Output of a DFT surrogate for materials that may not exist (not simulated directly):

crystal, symmetry, method, remark, result
Mg2Y on H-terminated diamond(110), -, ML-r2SCAN meta-GGA, -, γ_int 0.02 J/m^2
BP(001)–NbIr interface, -, ML-r2SCAN meta-GGA, -, γ_int 1.37 J/m^2
"amorphous SiO2/HfO2 with a mixed-oxide dipole layer (50% Mg, 50% In, 3.6×10¹⁴ cations/cm²)", -, ML-r2SCAN meta-GGA, a learned potential made the glass; this method failed a lab check; the HfO2 is largely crystalline, Vt shift -0.264 V
tetragonal Gd4Fe2O9, I-42d, ML-r2SCAN meta-GGA, -, predicted band gap 2.17 eV
triclinic NiSnTe3, P-1, ML-r²SCAN+rVV10, -, predicted band gap 0.00 eV
"glassy SnO2-Nb2O5-In2O3 (19.1 mol% Nb2O5 and 12.5 mol% In2O3, balance SnO2)", -, ML-r²SCAN+rVV10, a learned potential made the glass, energy of formation -2.11 eV per atom
non-crystalline Co78Nb22, -, ML-r2SCAN meta-GGA, a learned potential made the glass; the modulus is about 15% above a fully relaxed glass's, modulus of elasticity 158 GPa
CuPd(110)/LaPO4(010), -, ML-r²SCAN+rVV10 with HSE06 band edges, -, Schottky barrier height for electrons 3.98 eV
InAs0.3125P0.6875/In0.625Al0.25Ga0.125As0.5625Sb0.4375 heterojunction on a (001) InAs substrate, -, ML-HSE06+SOC, this method failed a lab check, conduction band lineup (In0.625Al0.25Ga0.125As0.5625Sb0.4375 measured from InAs0.3125P0.6875) 0.24 eV
crystalline Co3Nb/a-Al2O3 interface, -, ML-r2SCAN meta-GGA, a learned potential made the glass; this method failed a lab check, metal gate effective work function 4.30 eV
Y(0001)/Sr-terminated SrZrO3(101), -, ML-r²SCAN+rVV10, this method failed a lab check, work of separation 1.41 J/m^2
orthorhombic La2Rh4Sn3, Cmce, ML-r²SCAN+rVV10, -, E_f -0.79 eV per atom
non-crystalline Fe83Nb6P11, -, ML-r2SCAN meta-GGA, a learned potential made the glass, energy of formation -0.01 eV per atom
tetragonal PuOS, P4/nmm, ML-HSE06 hybrid DFT, -, predicted band gap 0.40 eV
In0.1875Al0.8125P/GaAs0.4375P0.5625 heterojunction on a (001) GaAs substrate, -, ML-HSE06+SOC, this method failed a lab check, valence band lineup (In0.1875Al0.8125P measured from GaAs0.4375P0.5625) -0.69 eV
glassy Si0.76C0.24 (2.512 g/cc), -, ML-r2SCAN meta-GGA, a learned potential made the glass, static relative permittivity εr 17.9
trigonal Y2Pt4RuPb, P-3m1, ML-DFT (PBEsol), -, predicted band gap 0.00 eV
trigonal SiO2(10-10) with a cubic SrO(100) overlayer, -, ML-r²SCAN+rVV10 with HSE06 band edges, -, valence band lineup (SrO measured from SiO2) 1.28 eV
monoclinic K2MgSiSe4, Cm, "ML-r²SCAN, quasi-harmonic to first order", -, direction-averaged linear expansion coefficient αL(300 K) computed with the r2SCAN functional 26.1 ppm/K
monoclinic MgMnCdHgO4, C2, ML-HSE06 hybrid DFT, -, predicted band gap 1.34 eV
P21 HfZrO4(001) [ferroelectric hafnia (100)] on Immm RbO(011), -, ML-r²SCAN+rVV10 with HSE06 band edges, -, valence band lineup (HfZrO4 measured from RbO) -4.46 eV
KTaO3/Ca0.5Pb0.5SnO3 heterojunction on a (001) CaSnO3 substrate, -, an ML model of a dielectric-dependent hybrid+SOC, this method failed a lab check, valence band lineup (KTaO3 measured from Ca0.5Pb0.5SnO3) -0.92 eV
Na4Li7Y4AgP8, P-3m1, ML-TASK, -, predicted band gap 1.19 eV
LaGaO3, Pnma, ML-r2SCAN meta-GGA, -, orientation-averaged linear expansion coefficient α(300 K) 8.8 ppm/K